VZr2Ta2Pt2Si (Cmcm, No. 63) was studied in ML-r2SCAN meta-GGA, where its bulk elastic modulus equals 192 GPa.

AlSb(001) covered by CrP2 was studied in ML-r2SCAN meta-GGA, where its interface energy E_int equals 1.22 J m-2.